Calculated results with some random noise added

Crystal  Symmetry  System  Method  Fixed-charge binding energy for Ta_Hf(+1) + Zr_Hf(0) → Ta_Hf–Zr_Hf(+1) [eV]
monoclinic HfO2  P21/c  Ta at a site normally held by Hf adjacent to a single Zr atom replacing Hf  approximate HSE06  -0.03